- NiAl(110) coating on YF3(010) (β-YF3 structure): ML-r²SCAN+rVV10 (remark: this method failed a lab check) work of adhesion (capped at twice the metal surface energy) 0.371 J m-2
- Fe(110) on TiSi-ended Ti5Si3(10−11) (Mn5Si3 structure): ML-r²SCAN+rVV10 (remark: this method failed a lab check) work of adhesion (capped at twice the metal surface energy) 3.76 J m-2
- Sr(001) coating on YAlO3(100) (orthorhombic perovskite structure): ML-r²SCAN+rVV10 (remark: this method failed a lab check) work of adhesion (capped at twice the metal surface energy) 0.87 J m-2
- Ni(111) coating on MgWO4(−111) (wolframite structure): ML-r²SCAN+rVV10 (remark: this method failed a lab check) work of adhesion (capped at twice the metal surface energy) 1.09 J m-2
- Cd(0001) on RhSi(001) (FeSi structure): ML-r²SCAN+rVV10 (remark: this method failed a lab check) work of adhesion (capped at twice the metal surface energy) 0.91 J m-2
- AgMg(110) coating on Ru-terminated RuSi(111) (caesium chloride structure): ML-r²SCAN+rVV10 (remark: this method failed a lab check) work of adhesion (capped at twice the metal surface energy) 2.19 J m-2
- Na(110) coating on Mo-terminated SrMoO3(001) (cubic perovskite structure): ML-r²SCAN+rVV10 (remark: this method failed a lab check) work of adhesion (capped at twice the metal surface energy) 0.57 J m-2
- V(110) coating on ThO2(111) (fluorite structure): ML-r²SCAN+rVV10 (remark: this method failed a lab check) work of adhesion (capped at twice the metal surface energy) 1.88 J m-2
- Fe(110) coating on ZrO2(−111) (baddeleyite structure): ML-r²SCAN+rVV10 (remark: this method failed a lab check) work of adhesion (capped at twice the metal surface energy) 1.68 J m-2
- Pd(001) coating on HfO2(101) (tetragonal zirconia structure): ML-r²SCAN+rVV10 (remark: this method failed a lab check) work of adhesion (capped at twice the metal surface energy) 1.36 J m-2
- Sn(100) coating on LiCl(001) (rock salt structure): ML-r²SCAN+rVV10 (remark: this method failed a lab check) work of adhesion (capped at twice the metal surface energy) 0.246 J m-2
- Tl(0001) coating on CoSi(001) (FeSi structure): ML-r²SCAN+rVV10 (remark: this method failed a lab check) work of adhesion (capped at twice the metal surface energy) 0.92 J m-2